## amorphous SiO2/HfO2 with a mixed-oxide dipole layer (50% In, 50% Ca)
ML-r²SCAN results
remark: a learned potential made the glass; this method failed a lab check; the HfO2 is largely crystalline
gate threshold voltage shift: -0.581 V

## Sc5Si3 on Si(111), with segregated Ba
ML-r2SCAN with HSE06 band edges results
remark: this method failed a lab check
n-type barrier height: 0.22 eV

## GaNbO2 (P21, monoclinic)
ML-GGA-PBEsol results
incompressibility: 115 GPa

## InPaS6Sn2 (P21/c, monoclinic)
ML-GGA-PBEsol results
remark: without LO-TO splitting
top zone-centre optical mode: 332 1/cm

## BiGaSi2 (R3m, rhombohedral)
ML-r2SCAN+rVV10 results
formation energy: 0.11 eV/atom

## amorphous lanthanum lutetium silicon oxide (Lu/(La+Lu+Si) = 0.2, Si/(La+Lu+Si) = 0.08)
ML-r2SCAN+rVV10 results
remark: a learned potential made the glass
modulus of elasticity: 83 GPa

## Ac6GdHoO18Sr6 (R-3, rhombohedral), at 300 K
ML-r²SCAN results
lattice thermal conductivity κ_l in the absence of isotopic disorder: 2.29 W/mK

## CoKSe3Ti(110) surface (P-1, triclinic)
ML-RPBE results
DFT-RPBE adsorption energy E_ads of S: 0.03 eV

## CsLiBeBr4 (P21/m), (100) surface
ML-r2SCAN+D4 results
surface energy per unit area: 0.15 J/m2

## Ge2LaNi2 (I4/mmm, tetragonal)
ML-r²SCAN results
plasma frequency ω_p: 4.67 eV

## Ga2O3(01−12) (corundum structure) covered by Tl(0001)
ML-r2SCAN+rVV10 results
remark: this method failed a lab check
work of separation W_sep: 0.76 J/m2

## Fm-3m ScSb(100) on Fm-3m Pt(111)
ML-r2SCAN+rVV10 results
remark: this method failed a lab check
work of separation W_sep: 2.95 J/m2

## Na3S4 (C2/m, monoclinic)
ML-r2SCAN+rVV10 results
formation energy: -0.88 eV/atom

## Cl12Mg7S(10-17) surface (R-3, rhombohedral)
ML-r²SCAN results
ionization energy: 7.34 eV

## BaCa3Mg3O17Rh6 (P1, triclinic)
ML-r²SCAN results
lattice contribution to the thermal conductivity at room temperature (directional average, single isotope per element, r2SCAN + BTE): 4.8 W/mK

## a-Ge–As–Se–S (26 at.% Ge, 34 at.% As, 5 at.% Se and 35 at.% S)
ML-HSE results
remark: a learned potential made the glass
estimated band gap (tail states excluded): 2.06 eV

## Hf (P63/mmc, hexagonal), dilute Al impurity
ML-r²SCAN results
heat of solution ΔH_sol from the pure element: -0.63 eV

## As2Cl6F10Rb5Sb (P-1, triclinic)
ML-r2SCAN+rVV10 results
m_e*: 4.2 mₑ

## a-ZrO2 with a Mo3Ru metal gate
ML-r²SCAN results
remark: a learned potential made the glass
work of separation W_sep without relaxation: 2.91 J/m2

## RbNa2As (Fm-3m)
ML-GGA-PBEsol results
estimated energy gap: 0.65 eV

## interface of NaNbO3 with Sr0.5Ba0.5GeO3, coherently strained to (001)-oriented LaScO3
an ML model of a dielectric-dependent hybrid+SOC results
remark: this method failed a lab check
conduction band offset ΔE_c (positive if lower in NaNbO3): -1.33 eV

## Hf(0001) on Si3N4(0001) (β-silicon nitride structure)
ML-r2SCAN+rVV10 with HSE06 band edges results
n-type barrier height: 3.32 eV

## BBeNi(10-10) surface (P63/mmc, hexagonal)
ML-r²SCAN results
surface energy per unit area: 1.91 J/m2

## FrVH2I8 (C2/m)
ML-r2SCAN+rVV10 results
m_e*: 1.51 mₑ